Properties predicted by machine learning (not first-principles results).

| Compound | Symmetry | Case | Method | Remark | Result |
|---|---|---|---|---|---|
| AlGa$_3$N$_4$ | P$\bar{4}$3m | N vacancy, optimal growth conditions for forming the defect | ML-r2SCAN with HSE06 band edges | further charges may be stable | defect formation energy at mid-gap 1.98 eV |
| SSeW | P$\bar{3}$m1 | W-site Re, optimal growth conditions for forming the defect | ML-r2SCAN+rVV10 with HSE06 band edges | further charges may be stable | defect formation energy at mid-gap 0.73 eV |
| As$_2$Cd | I4$_1$22 | As-site O, optimal growth conditions for forming the defect | ML-r2SCAN+rVV10 with HSE06 band edges | further charges may be stable | defect formation energy at mid-gap 1.63 eV |
| Al$_2$AsP | P$\bar{4}$m2 | P-on-Al antisite defect, optimal growth conditions for forming the defect | ML-r2SCAN with HSE06 band edges | further charges may be stable | defect formation energy at mid-gap 1.74 eV |
| AlPSeZn | R3m | Zn-site Li, optimal growth conditions for forming the defect | ML-r2SCAN with HSE06 band edges | further charges may be stable | defect formation energy at mid-gap 0.42 eV |
| Na3VOS3 | Cmc21 | Na on S's site | an ML model of the study of a defect (r2SCAN, against HSE06's band edges) | further charges may be stable | formation energy of the defect with the Fermi level at mid-gap, under growth conditions that favour it 1.40 eV |
| Al$_4$As$_4$CdSe | R3m | As-site C, optimal growth conditions for forming the defect | ML-r2SCAN with HSE06 band edges | further charges may be stable | defect formation energy at mid-gap 1.19 eV |
| As$_2$BK$_3$ | C2/c | native K interstitial, optimal growth conditions for forming the defect | ML-r2SCAN+rVV10 with HSE06 band edges | further charges may be stable | defect formation energy at mid-gap 0.73 eV |
| AlInP$_2$ | P$\bar{4}$m2 | In-site Li, optimal growth conditions for forming the defect | ML-r2SCAN with HSE06 band edges | further charges may be stable | defect formation energy at mid-gap 1.47 eV |
| Al$_2$InSb$_3$ | Cc | Sb-on-In antisite defect, optimal growth conditions for forming the defect | ML-r2SCAN+rVV10 with HSE06 band edges | further charges may be stable | defect formation energy at mid-gap 1.61 eV |
| O$_3$Y$_2$ | Pnma | O-site N, optimal growth conditions for forming the defect | ML-r2SCAN with HSE06 band edges | further charges may be stable | defect formation energy at mid-gap 1.62 eV |
| CaGeIn$_2$Li$_4$S$_4$Te$_4$ | P$\bar{4}$2m | Li-on-Ca antisite defect, optimal growth conditions for forming the defect | ML-r2SCAN+rVV10 with HSE06 band edges | further charges may be stable | defect formation energy at mid-gap 0.40 eV |
| Ca$_3$O$_4$Sr | Pm$\bar{3}$m | H interstitial | an ML model of the study of a defect (r2SCAN, against HSE06's band edges) | further charges may be stable | formation energy of the defect with the Fermi level at mid-gap, under growth conditions that favour it 1.45 eV |
| B$_3$Ca$_4$LaO$_{10}$ | Cm | B-site Co, optimal growth conditions for forming the defect | ML-r2SCAN with HSE06 band edges | further charges may be stable | defect formation energy at mid-gap 0.89 eV |
| KNdS$_2$ | R$\bar{3}$m | H interstitial, optimal growth conditions for forming the defect | ML-r2SCAN+rVV10 with HSE06 band edges | further charges may be stable | defect formation energy at mid-gap 1.47 eV |
| Bi$_2$O$_4$Sr | Fd$\bar{3}$m | Sr-site La, optimal growth conditions for forming the defect | ML-r2SCAN with HSE06 band edges | further charges may be stable | defect formation energy at mid-gap -0.09 eV |